Read every value below as a machine-learned estimate of what the stated method would give, not as a calculation or measurement. Some random noise has been added.

Note on Cu(001) in contact with V-terminated V₂AlC(0001) across an interface containing C at 0.25 monolayer coverage (remark: not checked against measurements): impurity-modified work of separation with surrogate DFT-r2SCAN is about 3.6 J/m2.
With surrogate DFT-HSE06, the binding energy of the complex (neutral pair from neutral constituents, > 0 is attractive) for a defect pair of substitutional titanium and substitutional iron in diamond cubic Si is about 1.21 eV.
Note on the Ru_i-N_i associate in diamond-cubic germanium: complex binding energy (neutral defects, energy cost of separating the pair) with surrogate DFT-HSE06 is 2.1 eV.
Method: surrogate DFT-r2SCAN; property: segregation energy; structure: Sb on Si(110) with the Cu_i defect at the interface (remark: an idealized interface); value: -0.89 eV.
System: AgMg(110) on bixbyite-structured In₂O₃(110) with 7.6 S atoms per square nanometre trapped beneath the film (remark: not checked against measurements); functional: surrogate DFT-r2SCAN; work of adhesion (energy per area to part the interface into relaxed surfaces, leaving the impurity where the energy is lower): about 1.8 J/m2.
According to surrogate DFT-r2SCAN, the best-site segregation energy for the Mo_i defect at the buried interface of ZrNi₃ (relaxed from COD 1523228)-covered Si(001) (remark: an idealized interface) equals about -2.0 eV.
The surrogate DFT-r2SCAN number for the relaxed work of adhesion of the W(110)/LaPO₄(010) boundary decorated with P at a coverage of 1/3 ML (remark: not checked against measurements) is 0.03 J/m2.
With exchange and correlation described by surrogate DFT-r2SCAN, the segregation energy per dopant atom for Al₂Hf₂O₇ on Si(001) with Mg substituting for Si at the interface (remark: an idealized interface; a learned potential made the glass) is about -1.34 eV.
We consider an interstitial Ti atom at the YGa₆/Si(001) interface (remark: an idealized interface), for which the surrogate DFT-r2SCAN dopant segregation energy (positive if the dopant prefers the semiconductor interior to every interface site) is about -0.7 eV.
The surrogate DFT-HSE06 result for the E_bind for neutral pair from neutral constituents (positive means attraction) of a vacancy of Al next to interstitial S in rhombohedral LaAlO3 (R-3c) is about 5.46 eV.
Surrogate r²SCAN+rVV10 relaxed work of separation for an interface holding an amount of S equivalent to 0.94 ML between Pd(001) and polar orthorhombic hafnia-structured HfO₂(210) (remark: this method failed a lab check: a work of adhesion's change between two substrates): 0.6 J/m2.
For the pair binding energy (neutral defects, positive = bound) of a Na_Ge-Ni_i pair in zinc-blende Si0.5Ge0.5 (chemically ordered alloy), surrogate DFT-HSE06 yields 2.4 eV.
If surrogate DFT-r2SCAN is used for an interstitial S atom at the buried interface of HfTiO₄-covered Si(001) (remark: an idealized interface; a learned potential made the glass), the resulting interface segregation energy (lowest-energy interface site minus semiconductor bulk site) is -1.8 eV.
When the Fe–Li complex (Fe(i)–Li(i)) in elemental silicon-I is treated with surrogate DFT-HSE06, the association energy (energy cost of separating the pair) for neutral pair from neutral constituents is 1.1 eV.
If you need the relaxed adhesion energy (work per area to split the interface, minimized over which surface keeps the impurity) for the Au(001)/Sc₂O₃(110) stack with a sheet density of 8.8e14 N atoms per cm² between the layers (remark: this method failed a lab check: a work of adhesion's change between two substrates), surrogate r²SCAN+rVV10 gives about 0.37 J/m2.
The interfacial segregation energy (energy at the preferred interface site, taking the semiconductor interior as zero) obtained with surrogate DFT-r2SCAN for the S interstitial at the interface that Si(001) forms with AuSn (remark: an idealized interface) is -4.4 eV.
